According to ML-DFT-r2SCAN, Li₂B₆O₉F₂ in Cc has an electron polaron coupling constant α of 2.72. According to ML-DFT-r2SCAN, Sr2TaN3 in C2/c has an electron polaron coupling constant α of 2.25. According to ML-DFT-r2SCAN, samarium oxysulfide in P3̄m1 has an electron polaron coupling constant α of 1.68. At the ML-DFT-r2SCAN level, BaGa2O4 in Fd-3m shows an electron polaron coupling constant α of 1.75. At the ML-DFT-r2SCAN level, Ag2InGdO4 in P-3m1 shows an electron polaron coupling constant α of 1.02. According to ML-DFT-r2SCAN, potassium hexafluoroarsenate in R3̄ has an electron polaron coupling constant α of 6.0. At the ML-r²SCAN+rVV10 and r²SCAN level, Fr₂SeCl₆ in Fm3̄m shows an electron polaron coupling constant α of 2.68. At the ML-DFT-r2SCAN level, RbK₂TmO₃ in Pmmn shows an electron polaron coupling constant α of 3.30. At the ML-r²SCAN+rVV10 and r²SCAN level, Be3Te2Se in Cc shows an electron polaron coupling constant α of 0.281. At the ML-r²SCAN+rVV10 and r²SCAN level, Ba₂NCl in R3̄m shows an electron polaron coupling constant α of 2.59. According to ML-DFT-r2SCAN, Sr3W2O9 in R-3c has an electron polaron coupling constant α of 7.2. According to ML-r²SCAN+rVV10 and r²SCAN, LaScSe₃ in Pnma has an electron polaron coupling constant α of 1.37.